Machine-learning estimates for materials that may not exist (not calculations):

formula  space group  functional  elastic stiffness C13 [GPa]
CaLaAgSe2S  Cmcm  ML-r²SCAN+rVV10  31
La6Ir3In  P2_1/m  ML-r2SCAN  35
ZrPbI6  P-31c  ML-r²SCAN+rVV10  7
Ga2ZrF6  C2/m  ML-r²SCAN+rVV10  10
Al12Ga2Co4O3  I4mm  ML-r2SCAN  80
BaMgZn  P4/nmm  ML-r2SCAN  15
MgP8Zn2  P-1  ML-r2SCAN  33
Y2Nb5Ge3AsRu7  Pmc2_1  ML-r2SCAN  139
Sr4AcTiN5  P-1  ML-r2SCAN  52
Y3Al4Ga  R-3m  ML-r2SCAN  34
CaGa5O7  Pnma  ML-r²SCAN+U  54
Hf2Mn2RhIrAl2  P-4m2  ML-r2SCAN  125